Learned estimates of DFT results for real and hypothetical materials (not calculations).

ML-r2SCAN on a learned potential's paths run on cubic Cr2 Hf1 In1 (space group Fm3̄m), Cr hopping between interstitial positions, path: the easiest finished: barrier height for migration = 0.4 eV
ML-HSE06 on a learned potential's paths run on monoclinic Bi1 In1 Te3 (space group P2/m), Te hopping between interstitial positions, path: the easiest finished: barrier height for migration = 0.4 eV
ML-r2SCAN on a learned potential's paths run on CoV8O8 (space group Pnma), O migration by the vacancy mechanism, path: the easiest finished: barrier height for migration = 1.9 eV
ML-HSE06 on a learned potential's paths run on hexagonal O11 Sr1 Ta4 (space group P6₃22), O vacancy hopping, ion charge: -2, path: the easiest finished: barrier height for migration = 0.5 eV
ML-r2SCAN on a learned potential's paths run on triclinic Cu1 O5 Si2 (space group P1̄), O vacancy hopping, ion charge: -2, path: the easiest finished: barrier height for migration = 1.0 eV
ML-HSE06 on a learned potential's paths run on cubic ordered CdTe₀.₇₅S₀.₂₅ (space group P4̄3m), Cd vacancy hopping, ion charge: 2, path: the easiest finished: barrier height for migration = 0.8 eV
ML-r2SCAN on a learned potential's paths run on Al2SiO5 (space group Cmc21), Si migration by the interstitial mechanism, charge: 3, path: the easiest finished: barrier height for migration = 1.3 eV
ML-r2SCAN+rVV10 on a learned potential's paths run on tetragonal Cs1 Te2 Zr3 (space group P4/nmm), Te vacancy hopping, path: the easiest finished: barrier height for migration = 1.5 eV
ML-HSE06 on a learned potential's paths run on orthorhombic Al2 O4 Zn1 (space group Imma), Zn hopping between interstitial positions, ion charge: 2, path: the easiest finished: barrier height for migration = 0.1 eV
ML-r2SCAN on a learned potential's paths run on cubic Fe11 Tc5 (space group Pm3̄m), Fe vacancy hopping, path: the easiest finished: barrier height for migration = 1.0 eV
ML-HSE06 on a learned potential's paths run on triclinic C₁₂H₁₁IO (space group P1̄), O vacancy hopping, ion charge: -2, path: the easiest finished: barrier height for migration = 1.2 eV
ML-r2SCAN on a learned potential's paths run on Zr3Zn3N (space group Fd-3m), Zn migration by the interstitial mechanism, path: the easiest finished: barrier height for migration = 0.4 eV
ML-r2SCAN+U on a learned potential's paths run on trigonal Al1 O6 Te1 Y1 (space group P3̄1c), Al hopping between interstitial positions, ion charge: 2, path: the easiest finished: barrier height for migration = 1.8 eV
ML-r2SCAN on a learned potential's paths run on monoclinic P2 Pd1 (space group C2/c), P vacancy hopping, path: the easiest finished: barrier height for migration = 1.0 eV
ML-r2SCAN on a learned potential's paths run on trigonal Al3 Ca3 Ge2 Nb1 O14 (space group P321), Ca hopping between interstitial positions, ion charge: 2, path: the easiest finished: barrier height for migration = 0.4 eV
ML-HSE06 on a learned potential's paths run on B3C3N2 (space group P-6m2), C migration by the vacancy mechanism, charge: 1, path: the easiest finished: barrier height for migration = 2.6 eV
ML-HSE06 on a learned potential's paths run on monoclinic Ag2 O5 S2 (space group P2₁/m), S hopping between interstitial positions, ion charge: 2, path: the easiest finished: barrier height for migration = 0.7 eV
ML-r2SCAN on a learned potential's paths run on monoclinic As1 Nb1 O3 (space group P2₁), O hopping between interstitial positions, path: the easiest finished: barrier height for migration = 0.7 eV
ML-r2SCAN on a learned potential's paths run on Co3Zn (space group Pm-3m), Co migration by the interstitial mechanism, path: the easiest finished: barrier height for migration = 0.3 eV
ML-r2SCAN on a learned potential's paths run on BaPdSe (space group Cmcm), Ba migration by the vacancy mechanism, charge: 1, path: the easiest finished: barrier height for migration = 1.0 eV
ML-r2SCAN+rVV10 on a learned potential's paths run on monoclinic Te3 V2 (space group C2/m), Te hopping between interstitial positions, path: the easiest finished: barrier height for migration = 0.2 eV
ML-r2SCAN on a learned potential's paths run on orthorhombic C1 Ca1 Zr2 (space group Immm), C vacancy hopping, path: the easiest finished: barrier height for migration = 2.3 eV
ML-r2SCAN on a learned potential's paths run on cubic Fe1 Mn3 O1 (space group Pm3̄m), O vacancy hopping, path: the easiest finished: barrier height for migration = 1.8 eV
ML-r2SCAN on a learned potential's paths run on orthorhombic Bi1 Ga1 Mn1 O5 (space group Pbam), Ga vacancy hopping, ion charge: 1, path: the easiest finished: barrier height for migration = 1.9 eV
ML-HSE06 on a learned potential's paths run on La₂Sn₂O₇ pyrochlore, O vacancy hopping, ion charge: -2, path: the easiest finished: barrier height for migration = 0.8 eV
ML-HSE06 on a learned potential's paths run on Na6Be2O5 (space group P42/mnm), Be migration by the vacancy mechanism, charge: 2, path: the easiest finished: barrier height for migration = 1.6 eV
ML-r2SCAN on a learned potential's paths run on cubic Ru11 Si5 (space group Pm3̄m), Ru vacancy hopping, path: the easiest finished: barrier height for migration = 1.7 eV
ML-HSE06 on a learned potential's paths run on rhombohedral Al2 Bi2 Ni4 O21 V7 (space group R3̄m), O vacancy hopping, ion charge: -2, path: the easiest finished: barrier height for migration = 0.8 eV
ML-HSE06 on a learned potential's paths run on tetragonal Ba4 O1 P3 Rb1 (space group I4/mcm), O vacancy hopping, ion charge: -2, path: the easiest finished: barrier height for migration = 1.9 eV
ML-HSE06 on a learned potential's paths run on SrCuO2 (space group P4/mmm), Sr migration by the vacancy mechanism, charge: 2, path: the easiest finished: barrier height for migration = 2.1 eV
ML-r2SCAN on a learned potential's paths run on FeCo2Ir (space group Cmcm), Ir migration by the vacancy mechanism, path: the easiest finished: barrier height for migration = 2.2 eV
ML-HSE06 on a learned potential's paths run on orthorhombic Cu1 K1 La2 S4 (space group Cmcm), La vacancy hopping, ion charge: 2, path: the easiest finished: barrier height for migration = 1.5 eV